# Output of a DFT surrogate for materials that may not exist (not calculations)

Q: What does ML-HSE06 hybrid DFT give for Nb on Zr's site in Zr2WO4(PO4)2 (Pbcn) (remark: further charges may be stable)?
A: The transition level above valence band (+1/0) is 3.63 eV.

Q: What does ML-HSE06 on a learned potential's paths give for Mn diffusion via vacancies in Ba₃Mn₃N₅ (P1̄, #2) (ion charge: 2, path: the easiest)?
A: The migration barrier is 1.78 eV.

Q: What does ML-DFT (PBEsol) give for a neutral O vacancy in NaLi5Ca6V5SbO24 (P1) (O-rich)?
A: The formation energy is 2.19 eV.

Task: estimate the ML-r2SCAN meta-GGA result for Ta9Nb6N16 (P-6m2).
Answer: shear modulus 218 GPa

Q: What does ML-RPBE give for SrRu₄As₁₂(310) surface (Im3̄, #204)?
A: The adsorption energy of CO by RPBE is -1.66 eV.

Task: estimate the ML-r2SCAN meta-GGA result for LiZrUInBr14 (P1).
Answer: bulk modulus 8.0 GPa

Task: estimate the ML-HSE06 hybrid DFT result for a vacant Sb site in CrSb₇Se₁₂ (Cc, #9) (remark: further charges may be stable).
Answer: transition level above valence band (0/-1) 0.04 eV

Q: What does ML-r2SCAN meta-GGA give for a dilute Nb solute in Ag (Fm-3m)?
A: The heat of solution from its element is 1.84 eV.

Q: What does ML-r²SCAN+rVV10 give for monolayer GaS on Ta(100)?
A: The unrelaxed work of separation is 6.08 J/m².

Task: estimate the ML-r2SCAN meta-GGA result for La₃BiN (Pm3̄m, #221).
Answer: mean linear thermal expansion at 300 K 10.9 ppm/K

Q: What does ML-r²SCAN+rVV10 give for a film of tetragonal NbPd₃(001) on tetragonal ZrAl₃(001) (remark: this method failed a lab check)?
A: The work of separation is 4.48 J/m².

Q: What does ML-PBEsol+U give for CuGd₂RhO₆ (P2₁/c, #14)?
A: The electronic permittivity is 12.7.

Q: What does ML-r²SCAN with HSE06 band edges give for a vacant F site in SrWO₃F₂ (Cmcm, #63) (in the growth that favours it most) (remark: further charges may be stable)?
A: The formation energy with Fermi level in mid gap is -0.79 eV.

Q: What does ML-HSE06+SOC give for InAlAs (93.75% In)/Al₀.₆₈₇₅Ga₀.₃₁₂₅As₀.₅Sb₀.₅ (substrate: GaSb(001)) (remark: this method failed a lab check)?
A: The electron barrier from the first layer into the second is 1.03 eV.

Task: estimate the ML-r2SCAN meta-GGA result for a-Hf-W-O (cation ratio Hf:W = 87:13) (remark: a learned potential made the glass).
Answer: static dielectric constant 17.6

Task: estimate the ML-r2SCAN meta-GGA result for NiCu₂Ga₈ (C2/m, #12).
Answer: plasma frequency 6.08 eV

Q: What does ML-r²SCAN+rVV10 give for Mg₃In₄Sb₆Te₉(101) surface (Pnma, #62)?
A: The ionization energy is 4.79 eV.

Task: estimate the ML-r²SCAN+U result for LiFeCo₂O₄ (Imma, #74).
Answer: formation energy -1.58 eV/atom

Q: What does ML-r2SCAN meta-GGA give for a neutral vacant O site in La₂MgMoO₆ (P1̄, #2) (O-rich)?
A: The formation energy is 5.51 eV.

Task: estimate the ML-r2SCAN meta-GGA result for a-Al₂₂.₃Si₁₆.₈O₄₈.₇N₁₂.₂ (remark: a learned potential made the glass).
Answer: formation energy -2.60 eV/atom

Q: What does ML-HSE06 hybrid DFT give for ZrTa₂Zn (P4/mmm, #123)?
A: The estimated band gap is 0.00 eV.

Q: What does ML-r2SCAN meta-GGA give for Ta₂Ni₂Ru (P4/mbm, #127)?
A: The formation energy is -0.33 eV/atom.

Task: estimate the ML-r²SCAN with HSE06 band edges result for interstitial Mg in Al₄C₃ (aluminum carbide) (R3̄m, #166) (in the growth that favours it most) (remark: further charges may be stable).
Answer: formation energy with Fermi level in mid gap 2.37 eV

Task: estimate the ML-r²SCAN with HSE06 band edges result for interstitial Se in Bi₄Ta₂O₁₁ (P1̄, #2) (in the growth that favours it most) (remark: further charges may be stable).
Answer: formation energy with Fermi level in mid gap 2.81 eV

Task: estimate the ML-r²SCAN with HSE06 band edges result for a Zn antisite on the Te site in Mg₃Zn₉Te₈S₄ (P3m1, #156) (in the growth that favours it most) (remark: further charges may be stable).
Answer: formation energy with Fermi level in mid gap 2.44 eV

Q: What does ML-r²SCAN+rVV10 give for NaTiBe₅VN₆ (F222, #22)?
A: The formation energy is -1.24 eV/atom.

Task: estimate the ML-r²SCAN with hybrid band edges result for amorphous Y0.7Si0.3O1.65 on 4H-SiC (remark: a learned potential made the glass; this method failed a lab check).
Answer: electron barrier 1.03 eV

Task: estimate the ML-r2SCAN meta-GGA result for W₂Ge(010) surface (Fddd, #70).
Answer: surface energy 2.08 J/m2

Q: What does ML-r2SCAN meta-GGA give for AgAlSi₃S₈ (Pnnm, #58) (at 300 K)?
A: The isotopically pure lattice thermal conductivity is 1.08 W/(m K).

Task: estimate the ML-r2SCAN meta-GGA result for Sr2DyRuO6 (P21/c) (remark: without LO-TO splitting).
Answer: highest zone-center phonon frequency 758 cm-1

Q: What does ML-r2SCAN meta-GGA give for the amorphous SiO₂/HfO₂ interface modified by an oxide layer of 50 at.% Lu and 50 at.% Mg on a cation basis (remark: a learned potential made the glass; this method failed a lab check; the HfO2 is largely crystalline)?
A: The threshold shift is -0.292 V.

Task: estimate the ML-r²SCAN+rVV10 result for a-Zn-Sn-Mg-Ga-O (cation ratio Zn:Sn:Mg:Ga = 48:25:19:8) (remark: a learned potential made the glass).
Answer: formation energy -1.89 eV/atom